Machine-learning estimates, not calculations

Q: What does surrogate HSE06 hybrid DFT give for a defect pair of a Ca atom occupying a Zr lattice site and an interstitial Na atom in baddeleyite (ZrO₂)?
A: The association energy (Fermi level at the conduction band minimum, energy cost of separating the pair) is 0.51 eV.

Task: estimate the ML-HSE06 hybrid DFT result for migration of the K interstitial in rutile SnO₂ (+1 charge state).
Answer: migration barrier 0.42 eV

Task: estimate the ML-HSE06 hybrid DFT result for a defect pair of a Te atom occupying an O lattice site and a Zr atom occupying a Si lattice site in low quartz (SiO₂).
Answer: association energy (neutral pair from neutral constituents, energy cost of separating the pair) 0.49 eV

Q: What does ML-estimated HSE06 hybrid DFT give for As on Al's site next to P on Al's site in alpha-Al2O3 (space group R-3c) (remark: shallow levels aren't counted)?
A: The (2-/0) level's depth below the conduction band minimum is 2.25 eV.

Task: estimate the ML-estimated HSE06 hybrid DFT result for a defect pair of a Ge atom occupying a Si lattice site and a Li atom occupying a Si lattice site in 3C-SiC (space group F4̄3m).
Answer: association energy (Ge_Si⁰ + Li_Si⁺ ⇌ (Ge_Si–Li_Si)⁺, energy cost of separating the pair) -0.04 eV

Task: estimate the estimated HSE06 hybrid DFT result for a defect pair of an interstitial K atom and an interstitial K atom in ZrHfO₄ (space group Pc) (alloy in an ordered configuration).
Answer: association energy (Kᵢ⁻ + Kᵢ⁺ ⇌ (Kᵢ–Kᵢ)⁰, energy cost of separating the pair) 0.46 eV

Task: estimate the ML-estimated HSE06 hybrid DFT result for a defect pair of a Be atom occupying a Hf lattice site and an interstitial H atom in monoclinic HfO₂ (space group P2₁/c).
Answer: association energy (Be_Hf⁰ + Hᵢ⁺ ⇌ (Be_Hf–Hᵢ)⁺, energy cost of separating the pair) 1.01 eV

Task: estimate the ML-predicted HSE06 hybrid DFT result for a defect pair of a Fe atom occupying a Sc lattice site and a W atom occupying a Sc lattice site in bixbyite Sc₂O₃.
Answer: association energy (Fe_Sc²⁻ + W_Sc⁻ ⇌ (Fe_Sc–W_Sc)³⁻, energy cost of separating the pair) 0.36 eV

Q: What does estimated HSE06 hybrid DFT give for a defect pair of a La atom occupying a Si lattice site and an interstitial K atom in beta-Si₃N₄?
A: The association energy (neutral pair from neutral constituents, energy cost of separating the pair) is 5.25 eV.

Task: estimate the ML-predicted HSE06 hybrid DFT result for C on Ce's site next to a vacancy of O in ceria (CeO2) (space group Fm-3m).
Answer: association energy (C_Ce⁰ + V_O⁰ ⇌ (C_Ce–V_O)⁰, energy cost of separating the pair) 1.36 eV

Q: What does ML-predicted HSE06 hybrid DFT give for a defect pair of In on a lattice site and an interstitial N atom in c-Si?
A: The association energy (neutral pair from neutral constituents, energy cost of separating the pair) is 1.45 eV.

Q: What does estimated HSE06 hybrid DFT give for migration of the Si interstitial in rutile TiO₂ (+2 charge state)?
A: The migration barrier is 1.09 eV.

Q: What does ML-predicted r2SCAN meta-GGA give for migration of the In interstitial in rhombohedral AlLaO₃ (+3 charge state)?
A: The migration barrier is 1.29 eV.

Task: estimate the surrogate HSE06 hybrid DFT result for a defect pair of an In atom occupying a Ga lattice site and an interstitial O atom in wurtzite GaN (remark: shallow levels aren't counted).
Answer: (2-/0) level relative to the valence band maximum 2.48 eV

Q: What does ML-HSE06 hybrid DFT give for a defect pair of a Mg atom occupying a Si lattice site and an interstitial C atom in zircon (ZrSiO₄) (remark: shallow levels aren't counted)?
A: The (3+/4+) level's depth below the conduction band minimum is 6.27 eV.

Task: estimate the estimated HSE06 hybrid DFT result for a defect pair of a Li atom occupying a Mg lattice site and a Sb atom occupying a Mg lattice site in periclase (MgO) (remark: shallow levels aren't counted).
Answer: (2-/0) level relative to the valence band maximum 5.88 eV

Task: estimate the ML-HSE06 hybrid DFT result for a defect pair of O on a lattice site and an interstitial F atom in C (space group Fd3̄m).
Answer: association energy (Fermi level at the conduction band minimum, energy cost of separating the pair) 0.92 eV

Q: What does ML-estimated HSE06 hybrid DFT give for Ag on Cd's site next to Na on Cd's site in zinc-blende CdTe (space group F-43m)?
A: The association energy (Ag_Cd⁻ + Na_Cd⁻ ⇌ (Ag_Cd–Na_Cd)²⁻, energy cost of separating the pair) is -0.27 eV.

Task: estimate the ML-predicted HSE06 hybrid DFT result for a defect pair of Mg on a lattice site and Ti on a lattice site in Ge-I (remark: shallow levels aren't counted).
Answer: (2-/-) level relative to the valence band maximum 0.24 eV

Task: estimate the estimated HSE06 hybrid DFT result for a defect pair of an As atom occupying a La lattice site and a Cu atom occupying a La lattice site in hexagonal La₂O₃ (space group P3̄m1).
Answer: association energy (Fermi level in the middle of the gap, energy cost of separating the pair) 0.86 eV

Task: estimate the ML-HSE06 hybrid DFT result for a defect pair of a Na atom occupying a Ga lattice site and a Ta atom occupying a Ga lattice site in CuAu-type GaInAs₂ (alloy in an ordered configuration).
Answer: association energy (neutral pair from neutral constituents, energy cost of separating the pair) 1.86 eV

Task: estimate the estimated HSE06 hybrid DFT result for a defect pair of a Ca atom occupying an Al lattice site and a Sr atom occupying an Al lattice site in w-AlN.
Answer: association energy (Ca_Al⁰ + Sr_Al⁺ ⇌ (Ca_Al–Sr_Al)⁺, energy cost of separating the pair) 0.51 eV

Task: estimate the estimated HSE06 hybrid DFT result for In on Ga's site next to interstitial O in zinc-blende GaP (space group F-43m).
Answer: association energy (In_Ga⁰ + Oᵢ⁰ ⇌ (In_Ga–Oᵢ)⁰, energy cost of separating the pair) -0.04 eV

Q: What does ML-HSE06 hybrid DFT give for a defect pair of a S atom occupying an O lattice site and an Y atom occupying a Zn lattice site in wurtzite ZnO (space group P6₃mc)?
A: The association energy (Fermi level at the conduction band minimum, energy cost of separating the pair) is -0.18 eV.